crystal & space group & case & theory & remark & result \\
\hline
TiCoP & Pnma & Co–Ti antisite pair, charge: 0 & ML-r²SCAN & - & site-exchange energy for two neighboring atoms 3.57 eV \\
SrAu3Al2 & Pnma & - & ML-r²SCAN & - & estimated band gap 0.00 eV \\
interface of GaP with In0.25Al0.3125Ga0.4375As (substrate: GaAs(001)) & - & - & ML-HSE06+SOC & this method failed a lab check & conduction band step from GaP to In0.25Al0.3125Ga0.4375As 0.07 eV \\
bilayer Nb2PtS6 & - & - & ML-r2SCAN+rVV10 & this method failed a lab check & reversible work of separation per unit interface area 0.352 J/m² \\
MnNi3/InGaP2(001) & - & - & ML-r²SCAN & - & specific interfacial energy 0.75 J/m² \\
Pt5Be3Ta2 & R-3m & (0001) surface & ML-r²SCAN & - & H adsorption energy (r2SCAN) -0.42 eV \\
SnCeGeSe & Pmn2_1 & - & ML-r2SCAN+rVV10 & - & bulk modulus B0 61 GPa \\
Ir(100) with a Ta3N5(001) overlayer & - & - & ML-r2SCAN+rVV10 & this method failed a lab check & work of separation (WoS) 2.81 J/m² \\
Cu2MgSiSe4(010) with a Pt(111) overlayer & - & - & ML-r2SCAN+rVV10 & this method failed a lab check & work of separation (WoS) 1.52 J/m² \\
Mg3Ag2In & P4/mmm & (111) surface & ML-r²SCAN & - & workfunction 3.91 eV \\
Fe5Rh3 & C2/m & (100) surface & ML-r²SCAN & - & surface energy per unit area 2.40 J/m² \\
CaMg2BeS4 & Pca21 & - & ML-r²SCAN & - & high-frequency dielectric constant 4.42 \\